Rough figures, taken from calculations and perturbed at random

Task: estimate the approximate HSE result for La on Al's site next to interstitial Cu in alpha-Al2O3 (R-3c).
Answer: binding energy Eb for neutral pair from neutral constituents (isolated defects minus complex) 1 eV

Task: estimate the approximate HSE result for a complex of N at the O position and an O vacancy defect in monoclinic hafnium dioxide.
Answer: (0/−) CTL below the CBM 1.37 eV